# Estimates from a network trained on simulations for known or invented materials (not calculations)

Q: What does ML-r2SCAN+rVV10 give for Cu2(OH)3F(001) [P21/m] (from the bulk band edges)?
A: The ionization potential is 5.06 eV.

Q: What does ML-r2SCAN meta-GGA give for Ba3Al3N5(110) [P-1] (from the bulk band edges)?
A: The ionization potential is 1.96 eV.

Task: estimate the ML-r2SCAN meta-GGA result for KBaTa2Si6O18(10-11) [P312] (from the bulk band edges).
Answer: ionization potential 3.81 eV

Q: What does ML-HSE06 hybrid DFT give for Na12Mg2W3O17(-111) [P-1] (from the bulk band edges)?
A: The ionization potential is 5.38 eV.